Compound, Space group, Theory, Result
cubic yttrium monoantimonide (YSb), Fm-3m, ML-DFT (r2SCAN), electrical resistivity at 300 K 22.6 μΩ·cm
tetragonal Hf2ZrPt4Sb4, I-42m, ML-DFT (r2SCAN), ε(0) 18.4